Machine-learning estimates for possibly hypothetical materials:

KNb₂CS₂ (space group R-3m) was studied in ML-DFT (r2SCAN), where its interband contribution to ε_2 at 1.5 eV equals 4.4.
CaInZn (space group Pnma) was studied in ML-DFT (r2SCAN), where its interband contribution to ε_2 at 1.5 eV equals 30.
Zn2Cd2Sn3GeAs8 (space group R3) was studied in ML-DFT (r2SCAN), where its interband contribution to ε_2 at 1.5 eV equals 8.
Within ML-DFT (r2SCAN), ScCoSn₃ (space group I4mm) is found to have an interband contribution to ε_2 at 1.5 eV of 36.
Se₂MgIr₄F₃ (space group P-4m2) was studied in ML-DFT (r2SCAN), where its interband contribution to ε_2 at 1.5 eV equals 11.
Within ML-DFT (r2SCAN), Ca2Rh12Ge7 (space group P-6) is found to have an interband contribution to ε_2 at 1.5 eV of 30.
Within ML-DFT (r2SCAN), Mg₆PdZn₅ (space group Cmmm) is found to have an interband contribution to ε_2 at 1.5 eV of 32.
Within ML-DFT (r2SCAN), Zr₃TiAlFePt₃ (space group P6₃/mmc) is found to have an interband contribution to ε_2 at 1.5 eV of 28.